crystal & space group & system & theory & remark & result \\
\hline
Ti18CrB2Sb8 & Immm & - & ML-GGA-PBEsol & - & bulk elastic modulus 130 GPa \\
melt-quenched amorphous GeScON (26.8 at.% Ge, 9.9 at.% Sc, 53.2 at.% O and 10.1 at.% N) & - & - & an ML model of a learned potential & - & density 3.8 g cm⁻³ \\
melt-quenched amorphous hafnium aluminum lutetium oxide (Hf$_{0.69}$Al$_{0.27}$Lu$_{0.04}$O$_{1.845}$) & - & - & ML-r2SCAN+rVV10 & a learned potential made the glass & elastic modulus 152 GPa \\
orthorhombic Sn$_3$Ir$_4$F$_{18}$ & Cmc2$_1$ & - & ML-r2SCAN+rVV10 & - & enthalpy of formation -1.9 eV per atom \\
platinum(111) in contact with thorium dioxide (110) & - & - & ML-r2SCAN+rVV10 & this method failed a lab check & work of separation 1.3 J/m^2 \\
tetragonal ScZn$_2$Ga & P4/mmm & (001) slab & ML-r2SCAN+rVV10 & - & γ$_{surf}$ 1.6 J/m^2 \\
monoclinic Ca$_2$PtSnO$_6$ & P2$_1$/c & C$_\text{O}$ & ML-r2SCAN with HSE06 band edges & further charges may be stable & trap level E$_t$ − E$_v$ (0/-) 2.1 eV \\
La2Mg6Al5Zn4Cu5 & P3m1 & - & ML-r²SCAN & - & enthalpy of formation -0.3 eV per atom \\
cubic Lu$_3$AsSe$_3$ & I4$_1$32 & - & ML-r²SCAN & - & bulk elastic modulus 57 GPa \\
triclinic Na$_2$Ga$_{10}$HC$_3$N$_9$O$_6$ & P1 & - & ML-r2SCAN+rVV10 & - & modulus of rigidity 32 GPa \\
tetragonal Rh$_2$Ge & I4/mmm & (101) slab & ML-RPBE & - & RPBE adsorption energy of OH 0.4 eV \\
crystalline TaC on amorphous HfO2 with 7 O/nm² between them & - & - & ML-r²SCAN & a learned potential made the glass & unrelaxed interfacial separation energy per unit area 2.7 J/m^2 \\
tetragonal Mg$_2$Zn$_3$SeS$_4$ & I-4m2 & V$_\text{Zn}$[0], Zn-rich & ML-r²SCAN & - & energy of formation 4.5 eV \\
TiRhTl & Cm & - & ML-r²SCAN & - & bulk elastic modulus 119 GPa \\
La2NbVO8 & I-42m & (001) surface & ML-r²SCAN & - & E$_{vac}$ − E$_{VBM}$ 7.4 eV \\
MgGa2Se4 & P-42m & (100) surface & ML-r2SCAN+rVV10 & - & γ$_{surf}$ 0.6 J/m^2 \\
orthorhombic ordered Cd$_{0.2}$Mg$_{0.8}$O & Imm2 & - & ML-r²SCAN & - & enthalpy of formation -2.5 eV per atom \\
triclinic B$_2$MgCl$_{12}$ & P-1 & - & ML-HSE & - & predicted band gap E$_g$ 4.3 eV \\
tetragonal Ni$_8$ZrTi$_7$O$_{24}$ & I4mm & Ni vacancy diffusion, ion charge: 2, path: the easiest & ML-r2SCAN on a learned potential's paths & - & migration energy barrier 1.8 eV \\
rhombohedral Zr$_4$RhC$_2$ & R3m & (01-12) slab & ML-r²SCAN & - & γ$_{surf}$ 1.8 J/m^2 \\
In$_x$Ga$_{1-x}$Sb (x = 0.3125)/indium arsenide heterojunction grown on AlAs$_{0.125}$Sb$_{0.875}$(001) & - & - & ML-HSE06 + spin-orbit coupling & this method failed a lab check & VBO (In$_{0.3125}$Ga$_{0.6875}$Sb − InAs) 0.7 eV \\
monoclinic C$_4$H$_8$Cl$_2$CdN$_8$ & P2$_1$/c & - & ML-r2SCAN+rVV10 & - & bulk elastic modulus 23 GPa \\
tetragonal silver indium sulfide (101)/cubic SiC$_2$N$_4$(110) interface & - & - & ML-r2SCAN+rVV10 & this method failed a lab check & work of separation 0.5 J/m^2 \\
melt-quenched amorphous Ge-Te-Se (43 at.% Te and 6 at.% Se, balance Ge) & - & - & ML-r2SCAN+rVV10 & a learned potential made the glass & elastic modulus 31 GPa \\
Rb42La7Cu3Ge14W & Cm & (010) surface & ML-r²SCAN & - & γ$_{surf}$ 0.2 J/m^2 \\
trigonal Y$_3$Cu$_3$Sb$_4$ & P31m & - & ML-r²SCAN & - & enthalpy of formation -0.8 eV per atom \\
monoclinic CaZn$_9$CdSnS$_{12}$ & C2 & - & ML-G0W0 with spin-orbit coupling & - & predicted band gap E$_g$ 2.4 eV \\
RbMoGa6 & P4/mmm & (001) surface & ML-r²SCAN & - & γ$_{surf}$ 0.4 J/m^2 \\
orthorhombic CuGaSeS & I2$_1$2$_1$2$_1$ & - & ML-r²SCAN & without LO-TO splitting & maximum zone-center phonon frequency (no LO-TO splitting) 330 cm-1 \\
cubic W & Im-3m & gallium dissolved at low concentration & ML-r²SCAN & - & dissolution energy from the elemental solute 0.7 eV \\
amorphous Ga16Hf84 & - & - & ML-r2SCAN with HSE06's shift & a learned potential made the glass; this method failed a lab check & predicted Tauc band gap 2.6 eV \\
orthorhombic perovskite SrPuO$_3$ & - & - & ML-r²SCAN & - & average linear thermal expansion coefficient at 300 K 9 ppm/°C \\